Estimates, from a fitted model

Columns: ML-estimated Debye characteristic temperature [kelvins]; ML-estimated bulk modulus B [GPa]; ML-estimated melting point [K]
GdCrSi3, 399, 106, 1600
Cs2HfSe3, 131, 19.1, 1300
LaAsSn, 244, 66, 1500
Rh0.31Pd0.69, 344, 209, 1800
InGeS5, 229, 22.9, 970
MnScF5 [C2/c, monoclinic], 428, 76, 1300
BaCaMgP2, 331, 47.2, 1600
SrAlNi4, 354, 114, 1400
Ge2Mn2Nd, 337, 89, 1600
Co2Li [Fm-3m, cubic], 385, 102, 1200
YSnNi2, 290, 112, 1600
FeRhBi3, 134, 56, 840
V2Co, 443, 202, 1600
AuI3, 104, 13.0, 500
La2Pt3Si5, 345, 152, 1900
Tl1.32Cd0.68Cu2O7, 319, 101, 1000
Zn1.12Pt0.88, 294, 168, 1400
LuSi3, 405, 100, 1400
B4Fe4Sc [I41/acd], 667, 213, 1900
Sr2Mn2CoAs2O2, 262, 67, 1500
Bi0.85Sb1.15Pd, 187, 87, 910
Hf3TbGe4Co4, 358, 154, 1800
Lu4Ti3Mo2O18, 387, 151, 1900
Sm2Zr2S7, 314, 83, 1700
GeLaN5W2, 419, 183, 2100
Pr2Zr2ZnP2O13, 457, 124, 1800
CaFe4Ge12, 384, 110, 1100
BiSeCl [P4/nmm], 150, 30.6, 810
Nb0.8Mo0.2, 290, 187, 2400
Ru3IrNb, 427, 291, 2200
Au0.44Pt0.56Te2, 188, 55, 1100
Zr2GaN, 475, 170, 2200